Estimated by a model fitted to DFT

ML-r2SCAN+rVV10 run on Fm-3m NiSi2(110) on P-421c Pd4S(001) finished: separation work = 3.62 J m-2
ML-r2SCAN+rVV10 run on NbN(101̄0) (P6̄m2) on a LuIr₂(110) (Fd3̄m) substrate finished: separation work = 3.02 J m-2
ML-r2SCAN+rVV10 run on Hf(0001) on a W₅Si₃(101) substrate (remark: this method has passed no lab check, and failed one on pairs that react) finished: ideal work of separation (W_sep) = 4.52 J m-2
ML-r2SCAN+rVV10 run on P3121 Se(10-10) on I-42d CuGaSe2(110) finished: separation work = 0.23 J m-2
ML-r2SCAN+rVV10 run on Immm RbO(011) on F-43m BN(110) finished: separation work = 0.6 J m-2
ML-r2SCAN+rVV10 run on MoO₂(100) (P4₂/mnm) on a BeSe(100) (F4̄3m) substrate (remark: this method failed a lab check: work of separation) finished: separation work = 1.46 J m-2
ML-r2SCAN+rVV10 run on Pd₂Si(0001) (P6̄2m) on a MoC(112̄0) (P6̄m2) substrate finished: separation work = 3.46 J m-2
ML-r2SCAN+rVV10 run on Sc(0001) on a WSi₂(110) substrate (remark: this method has passed no lab check, and failed one on pairs that react) finished: ideal work of separation (W_sep) = 3.73 J m-2
ML-r2SCAN+rVV10 run on GdScO₃(100) (Pnma) on a Cu₃NbS₄(110) (P4̄3m) substrate finished: separation work = 1.18 J m-2
ML-r2SCAN+rVV10 run on Pm-3m MgPd(111) on Fd-3m ZrW2(100) finished: separation work = 3.79 J m-2
ML-r2SCAN+rVV10 run on CuAlO₂(011̄2) (R3̄m) on an YNiSb(100) (F4̄3m) substrate finished: separation work = 1.07 J m-2
ML-r2SCAN+rVV10 run on Mg₃NF₃(100) (Pm3̄m) on a Cs₂HgO₂(001) (I4/mmm) substrate finished: separation work = 1.47 J m-2
ML-r2SCAN+rVV10 run on Co(0001) on BN(110) (zinc blende structure) (remark: this method failed its lab check) finished: ideal work of separation (W_sep) = 2.11 J m-2
ML-r2SCAN+rVV10 run on Lu(0001) (P6₃/mmc) on a Hf₅Ge₃(0001) (P6₃/mcm) substrate finished: separation work = 2.91 J m-2
ML-r2SCAN+rVV10 run on ZrN(100) (Fm3̄m) on a Mo₅Ge₃(100) (I4/mcm) substrate finished: separation work = 1.92 J m-2
ML-r2SCAN+rVV10 run on Pm-3m YZn(110) on Cmcm Ta3N5(110) (remark: this method failed a lab check: work of separation) finished: separation work = 2.09 J m-2
ML-r2SCAN+rVV10 run on Pm-3m TbZn(100) on P42/n Nb3Si(110) finished: separation work = 3.52 J m-2
ML-r2SCAN+rVV10 run on R-3m CuInO2(01-12) on Pnma SrY2O4(100) finished: separation work = 1.33 J m-2
ML-r2SCAN+rVV10 run on PrHg(111) (Pm3̄m) on a B₁₃C₂(0001) (R3̄m) substrate finished: separation work = 3.56 J m-2
ML-r2SCAN+rVV10 run on YB₁₂(111) (Fm3̄m) on a Cu(100) (Fm3̄m) substrate finished: separation work = 3.86 J m-2
ML-r2SCAN+rVV10 run on Pnma P2O5(100) on Pm-3m ScF3(110) finished: separation work = 0.47 J m-2
ML-r2SCAN+rVV10 run on WSi₂(110) (I4/mmm) on a NbN(100) (Fm3̄m) substrate finished: separation work = 2.79 J m-2
ML-r2SCAN+rVV10 run on Mo(110) (Im3̄m) on a LiGa(110) (Fd3̄m) substrate finished: separation work = 3.46 J m-2
ML-r2SCAN+rVV10 run on Gd₂BiO₂(103) (I4/mmm) on an InS(010) (Pnnm) substrate (remark: this method failed a lab check: work of separation) finished: separation work = 1.24 J m-2